Properties predicted by machine learning for known or invented materials (not first-principles results):

[ML-r²SCAN] Ag with Hg in solid solution (450 K): ΔG_seg (bulk → GB) = -0.1 eV
[ML-HSE06] BaCu₂F₈ in C2, No. 5: ion-clamped dielectric constant = 2.7